Please note that all values here are machine-learned estimates of the indicated method's results, not actual calculations or measurements. Some random noise has been added.

Checked the ML-hybrid DFT (HSE06) binding energy (positive if they attract) (between neutral defects) for an interstitial cobalt atom complexed with an interstitial palladium atom in diamond-cubic Ge (Fd3̄m, #227) and got 0.9 eV.
The interstitial binding energy (relative to the existing neutral cluster and a distant neutral interstitial, positive if bound) obtained with ML-hybrid DFT (HSE06) for diamond-cubic Ge (Fd-3m) containing the Ru interstitial attached to a dopant-vacancy complex of composition Si3V is about 5.0 eV.
In the case of the Hf<sub>Ge</sub>–Au<sub>i</sub> center in diamond-cubic Ge (Fd-3m, #227), the complex binding energy (neutral defects, energy released on pairing) from ML-hybrid DFT (HSE06) is 2.7 eV.
For the Eb (positive means attraction) for neutral defects for Cuᵢ–Mg_Ge in α-germanium, the ML-hybrid DFT (HSE06) value is 1.45 eV.
For Ga on Ge's site next to interstitial Ag in zinc-blende SiGe (F-43m, an ordered alloy), ML-hybrid DFT (HSE06) gives the binding energy (positive if they attract) (between neutral defects) as 1.3 eV.
Here the complex binding energy (neutral pair from neutral constituents, isolated defects minus complex) for a substitutional Mg dopant paired with a substitutional Ru dopant in germanium is given by ML-hybrid DFT (HSE06) as 1.0 eV.
The ML-hybrid DFT (HSE06) interstitial binding energy (relative to the existing neutral cluster and a distant neutral interstitial, positive if bound) for a cluster of four N substituted next to a vacancy in diamond cubic silicon with interstitial Au attached is 1.7 eV.
Applied to Hf on Ge's site next to interstitial Cu in diamond-cubic Ge (Fd-3m), ML-hybrid DFT (HSE06) gives the binding energy (positive if they attract) (between neutral defects) as 1.1 eV.
Applied to the complex formed by Zr on the Ge site and Pt in an interstitial position (Zr_{Ge}–Pt_{i}) in zinc-blende Si0.5Ge0.5 (No. 216, compositionally ordered alloy), ML-hybrid DFT (HSE06) gives the pairing energy (positive if bound) for neutral defects as 3.0 eV.
The pairing energy for neutral defects (positive if bound) for the F–Li complex (F$_{i}$–Li$_{i}$) in α-germanium, according to ML-hybrid DFT (HSE06), is about 1.36 eV.
